| Compound | Symmetry | Functional | Remark | Estimated bandgap energy [eV] |
|---|---|---|---|---|
| TlCrGeS<sub>3</sub> | P2<sub>1</sub>/m | ML-DFT-HSE06 | - | 0.87 |
| Zr6Si3Sn2Te10Se3 | P3m1 | ML-DFT-HSE06 | - | 0.00 |
| Tb<sub>2</sub>ZnH<sub>2</sub>Se<sub>2</sub>O<sub>11</sub> | P1 | ML-DFT-HSE06 | 4f levels left out | 5.58 |
| KGaGeSe<sub>4</sub> | P2<sub>1</sub> | ML-DFT-HSE06 | - | 2.77 |
| Y<sub>2</sub>Ti<sub>4</sub>O<sub>11</sub> | C2/c | ML-DFT-HSE06 | - | 4.92 |
| Ba3Si2Pt8 | R-3m | ML-DFT-HSE06 | - | 0.00 |
| Li<sub>6</sub>MnNi<sub>3</sub>Ir<sub>2</sub>O<sub>11</sub> | I-4m2 | ML-DFT-HSE06 | - | 0.75 |
| RaSrV4O8 | Pmmm | ML-DFT-HSE06 | - | 1.85 |
| GaBN2 | Pa-3 | ML-DFT-HSE06 | - | 3.74 |
| CsSr(NH)(NH<sub>2</sub>) | C2 | ML-DFT-HSE06 | - | 2.56 |
| ordered Sc<sub>0.5</sub>In<sub>0.5</sub>N | Pna2<sub>1</sub> | ML-DFT-HSE06 | - | 3.01 |
| NaZn<sub>2</sub>InTe<sub>4</sub> | I-42m | ML-DFT-HSE06 | - | 1.84 |
| BaSc<sub>2</sub>Se<sub>3</sub>O | P-1 | an ML model of an optimally tuned hybrid with spin-orbit coupling | - | 2.85 |
| SrCa(TeO<sub>4</sub>)<sub>2</sub> | P-1 | ML-DFT-HSE06 | - | 3.89 |
| Li<sub>2</sub>BaI<sub>4</sub> | Cccm | ML-GW (G0W0@HSE06) | - | 5.97 |
| MnV2O7 | Cc | ML-DFT-HSE06 | - | 2.87 |